Estimates for ideal, clean interfaces

crystal, method, remark, work of separation [J m⁻²]
Pm-3m Ti3AlC(100) on I4/mmm Na4OI2(001), ML-estimated r²SCAN+rVV10, this method failed a lab check: work of separation, 0.4
Pm-3m ZrIr3(100) on I4/m Zr5Te4(110), ML-estimated r²SCAN+rVV10, -, 2.7
Cmcm NiB(111) on P63/mcm Sc5Ge3(10-10), ML-estimated r²SCAN+rVV10, -, 3.2
Ibam Ba2ZnSb2(110) on Fmmm Cs2P3(111), ML-estimated r²SCAN+rVV10, -, 0.5
hexagonal AlB2 (10-12)/orthorhombic HfSi2 (021) stack, ML-estimated r²SCAN+rVV10, -, 2
orthorhombic AgCu2PS4 (010)/orthorhombic FeSi2 (110) stack, ML-estimated r²SCAN+rVV10, -, 1.3
hexagonal WS2 (0001)/rhombohedral SrCN2 (11-20) stack, ML-estimated r²SCAN+rVV10, -, 0.4
I-42d CdSnP2(101) on P-4m2 AlInAs2(100) [zincblende (110)], ML-estimated r²SCAN+rVV10, -, 1